Estimated by a model fitted to DFT

Tl2PtCl6 (111) (Fm-3m) on Hf2N2S (0001) (P-3m1) by ML-r²SCAN+rVV10 => work of separation per unit area 0.58 J/m2
CuAu(101) on CaZrO3(001) (orthorhombic perovskite structure) by ML-r²SCAN+rVV10 (remark: this method failed a lab check: a work of adhesion's change between two substrates) => interface separation energy 1.02 J/m2